Within ML-r²SCAN+rVV10, the (001) facet of RuAu₉Al₁₆ (space group P4/mmm) is found to have a work function φ of 4.57 eV.
R3m NiS(11-20) on Pmc21 AlGaN2(010) [wurtzite (10-10)] was studied in ML-r²SCAN+rVV10 with HSE06 band edges (remark: this method failed a lab check), where its electron barrier height equals 2.22 eV.
Within ML-r²SCAN with HSE06 band edges, the HfPt₃/SiGe (110) interface (remark: this method failed a lab check) is found to have an electron barrier height of 0.73 eV.
Within ML-r²SCAN+rVV10 with HSE06 band edges, C2/c tin niobate (100)/R3̄ magnesium titanate (011̄2), fit 2 is found to have a valence-band offset (SnNb₂O₆ minus MgTiO₃) of 2.18 eV.
LiHf₂H₆ (space group I4/mmm) was studied in ML-PBEsol, where its predicted bandgap equals 0.00 eV.
A neutral O vacancy in H8Rh8O19 (space group P1) (O-rich) was studied in ML-r²SCAN, where its formation energy equals 1.61 eV.
Fe₂Al₅Ge₃ (space group R3̄m) was studied in ML-r²SCAN, where its incompressibility equals 101 GPa.
Within ML-r²SCAN, YCo₂Cu₃ (space group Pmma) is found to have a predicted bandgap of 0.00 eV.
Within ML-r²SCAN with HSE06 band edges, interstitial O (Oᵢ) in PbPoO₃ (space group P1) (remark: further charges may be stable) is found to have a trap level E_t − E_v (+1/0) of 0.73 eV.
an Im3̄m tantalum (110)/R3̄c gallium oxide (011̄2) stack was studied in ML-r²SCAN+rVV10 with HSE06 band edges (remark: this method failed a lab check), where its electron barrier height equals 0.51 eV.
Within an ML model of the study of adsorption in HSE06 (starting from r²SCAN's structures), the (0001) surface of HfBr (space group R-3m) is found to have a F adsorption energy (HSE06) of 0.36 eV.
bilayer SiTa₂ was studied in ML-r²SCAN+rVV10 (remark: this method failed a lab check), where its ideal work of separation equals 0.415 J/m^2.